Values estimated by a neural network for real and hypothetical materials (not simulated directly).

crystal  method  remark  work of separation [J/m²]
tetragonal Co2B(101) deposited on tetragonal CoSn2(110)  ML-r²SCAN+rVV10  this method failed a lab check  2.98
rutile RuO2(100) deposited on tetragonal HfO2(001)  ML-r²SCAN+rVV10  this method failed a lab check  2.17
Pnma PrScO3(100) on P-4m2 Ga2AsP(112) [zincblende (110)]  ML-r²SCAN+rVV10  this method failed a lab check  1.46
bcc V(100) deposited on tetragonal MoSi2(101), lattice match 3  ML-r²SCAN+rVV10  this method failed a lab check  4.53
rhombohedral Sb2Te2Se(0001) deposited on rhombohedral RbLuO2(0001)  ML-r²SCAN+rVV10  this method failed a lab check  0.32
cubic RuAl(110) deposited on cubic CdS(100)  ML-r²SCAN+rVV10  this method failed a lab check  2.17
Cmcm Fe3Al2Si4(010) on I-42d AgGaSe2(110)  ML-r²SCAN+rVV10  this method failed a lab check  1.73
rhombohedral Cs2O(0001) deposited on cubic BeS(110)  ML-r²SCAN+rVV10  this method failed a lab check  0.26
P63/mmc BN(0001) on I4/mmm TaNi2(001)  ML-r²SCAN+rVV10  this method failed a lab check  0.64
scheelite-type HfGeO4(112) deposited on monoclinic TiO(001)  ML-r²SCAN+rVV10  this method failed a lab check  3.17
hexagonal AuSn(0001) deposited on rhombohedral MoS2(0001)  ML-r²SCAN+rVV10  this method failed a lab check  0.59
zinc-blende ZnTe(110) deposited on trigonal HfS2(0001)  ML-r²SCAN+rVV10  this method failed a lab check  0.19
trigonal CaMg2As2(0001) deposited on tetragonal FeNi(001), lattice match 4  ML-r²SCAN+rVV10  this method failed a lab check  2.04
Pnma Ir2Si(100) on I41md NbAs(001)  ML-r²SCAN+rVV10  this method failed a lab check  5.31
tetragonal Ba2ZrO4(001) deposited on tetragonal HfO2(101)  ML-r²SCAN+rVV10  this method failed a lab check  1.02
WC-type ZrTe(11-20) deposited on hexagonal perovskite Ba5Nb4O15(0001)  ML-r²SCAN+rVV10  this method failed a lab check  1.21
MAX-phase V2GaC(0001) deposited on D03 Fe3Si(111)  ML-r²SCAN+rVV10  this method failed a lab check  4.67
emplectite BiCuS2(001) deposited on trigonal SnSe2(0001)  ML-r²SCAN+rVV10  this method failed a lab check  0.31
4H-CdBr2(0001) [4H polytype] deposited on X1-La2SiO5(10-1)  ML-r²SCAN+rVV10  this method failed a lab check  0.26
R3m MoS2(0001) on Fm-3m MgS(100)  ML-r²SCAN+rVV10  this method failed a lab check  0.33
α-GaGeTe(0001) deposited on tetragonal AgAuF4(100)  ML-r²SCAN+rVV10  this method failed a lab check  0.36
hexagonal WC(10-10) deposited on AlB2-type YSi2(10-10)  ML-r²SCAN+rVV10  this method failed a lab check  3.14
hexagonal TaS2(0001) deposited on hexagonal Sr(0001)  ML-r²SCAN+rVV10  this method failed a lab check  2.56
cubic Lu2O3(110) deposited on tetragonal AlInAs2(112) [zincblende (110)]  ML-r²SCAN+rVV10  this method failed a lab check  0.94